{"compound": "orthorhombic Ca₂Pt₄Ni₃", "space_group": "Cmce", "method": "ML-r²SCAN", "estimated VBM–CBM gap [eV]": 0.00}
{"compound": "monoclinic CdGa₂I₂Br₂", "space_group": "C2/m", "method": "ML-r2SCAN+rVV10", "me* [m₀]": 0.48}
{"compound": "orthorhombic CuInHoO₄(1 1 0) surface", "space_group": "Cmcm", "system": "from the bulk band edges", "method": "ML-r²SCAN", "remark": "4f levels left out", "ionisation energy [eV]": 4.96}
{"compound": "orthorhombic SrCuGe(0 0 1) surface", "space_group": "Pnma", "method": "ML-r²SCAN", "E_vac − EF [eV]": 2.31}
{"compound": "cubic Sn", "space_group": "Fd3̄m", "system": "Al in dilute solid solution", "method": "ML-r²SCAN", "solution energy relative to the elemental solute [eV]": 0.39}
{"compound": "monoclinic GaP₂O₇", "space_group": "P2₁", "method": "ML-r2SCAN+U", "shear elastic modulus [GPa]": 35.9}
{"compound": "cubic YSb(100) on orthorhombic GdScO₃(100)", "method": "ML-r2SCAN+rVV10", "remark": "this method failed a lab check", "work of separation per unit area [J m-2]": 1.08}
{"compound": "amorphous Ta57Si20Ba13Y10 oxide", "method": "ML-r2SCAN+rVV10", "remark": "a learned potential made the glass", "volumetric mass density [g/cm³]": 6.28}
{"compound": "orthorhombic Tb₄Zn₅Sn₆", "space_group": "Cmc2₁", "method": "ML-r²SCAN", "shear elastic modulus [GPa]": 42.1}
{"compound": "triclinic C₂₆H₁₀F₂N₄Se₂", "space_group": "P1̄", "method": "ML-HSE", "estimated VBM–CBM gap [eV]": 1.37}
{"compound": "face-centered cubic Ag(100)/monoclinic CaGa₄O₇(110) interface", "method": "ML-r2SCAN+rVV10 with HSE06 band edges", "remark": "this method failed a lab check", "electron barrier height [eV]": 1.40}
{"compound": "cubic VN(100) on tetragonal MgSiAs₂(110)", "method": "ML-r2SCAN+rVV10", "remark": "this method failed a lab check", "work of separation per unit area [J m-2]": 0.89}
{"compound": "monoclinic Hf₂GeO₅", "space_group": "Cc", "method": "ML-r²SCAN", "ΔEf [eV/atom]": -3.07}
{"compound": "orthorhombic CuGePS", "space_group": "Pca2₁", "method": "ML-r2SCAN+rVV10", "estimated VBM–CBM gap [eV]": 0.64}
{"compound": "orthorhombic LaTe₂S", "space_group": "Cmcm", "method": "ML-r²SCAN", "estimated VBM–CBM gap [eV]": 0.00}
{"compound": "1L-BiOCl/Nb(100) interface", "method": "ML-r2SCAN+rVV10", "unrelaxed W_sep [J m-2]": 1.13}
{"compound": "tetragonal Rb₄H₂S", "space_group": "I4₁/amd", "system": "S-on-H antisite defect (S_H)", "method": "ML-r2SCAN with HSE06 band edges", "remark": "further charges may be stable", "E(0/+1) - E_VBM [eV]": 1.56}
{"compound": "Ga5Co3Ni18Sn2", "space_group": "I4/mmm", "method": "ML-r²SCAN", "shear elastic modulus [GPa]": 80}
{"compound": "Na(110)/SrSnO₃(001) interface", "method": "ML-r2SCAN+rVV10", "remark": "this method failed a lab check", "interface separation energy [J m-2]": 1.45}
{"compound": "trigonal Ba₄Nb₂O₉", "space_group": "P3̄c1", "method": "ML-r²SCAN", "remark": "without LO-TO splitting", "highest phonon wavenumber at q = 0 (without LO–TO splitting) [cm^-1]": 747}
{"compound": "Gd₃Al₅O₁₂ garnet", "method": "ML-r²SCAN", "αV/3 at 300 K [10⁻⁶/K]": 6.6}
{"compound": "Pt₃Sn(111)/YF₃(111) interface", "method": "ML-r2SCAN+rVV10 with HSE06 band edges", "electron barrier height [eV]": 4.79}
{"compound": "Im-3m Fe(100) on P-3m1 MgBr2(0001)", "method": "ML-r2SCAN+rVV10 with HSE06 band edges", "remark": "this method failed a lab check", "electron barrier height [eV]": 0.67}
{"compound": "hexagonal Pt", "space_group": "P6₃/mmc", "system": "P in dilute solid solution", "method": "ML-r²SCAN", "solution energy relative to the elemental solute [eV]": 0.02}
{"compound": "Si/Si0.78125Ge0.09375Sn0.125 on GaAs(110)", "method": "ML-HSE06+SOC", "remark": "this method failed a lab check", "valence band offset of Si with respect to Si₀.₇₈₁₂₅Ge₀.₀₉₃₇₅Sn₀.₁₂₅ [eV]": -0.21}
{"compound": "orthorhombic Mg(OH)F", "space_group": "Pnma", "system": "vacant F site (Va_F), in the growth that favours it most", "method": "ML-r2SCAN with HSE06 band edges", "remark": "further charges may be stable", "formation energy (EF = Eg/2) [eV]": 1.15}
{"compound": "orthorhombic Cd₂SiO₄", "space_group": "Pnma", "method": "ML-r2SCAN, quasi-harmonic to first order", "r²SCAN orientation-averaged coefficient of linear thermal expansion at 300 K [10⁻⁶/K]": 6.6}
{"compound": "a-Sr₀.₅₃Nb₀.₃₃Ta₀.₁₄Ox", "method": "ML-r2SCAN+rVV10", "remark": "a learned potential made the glass", "formation energy per atom [eV/atom]": -3.17}
{"compound": "VNi2 on Cd2SeTe(001)", "method": "ML-r²SCAN", "interface energy E_int [J m-2]": 1.09}
{"compound": "Cs2YPuS4", "space_group": "P2/m", "method": "ML-r2SCAN+rVV10", "effective mass of holes [m₀]": 1.85}
{"compound": "amorphous Hf0.7Sn0.3O2 on Si3Ge", "method": "ML-r2SCAN with hybrid band edges", "remark": "a learned potential made the glass; this method failed a lab check", "conduction band offset (barrier for electrons) [eV]": 0.82}
{"compound": "tetragonal TiGa₂As₂PtO₁₂", "space_group": "P4₂nm", "method": "ML-r2SCAN+rVV10", "estimated VBM–CBM gap [eV]": 1.25}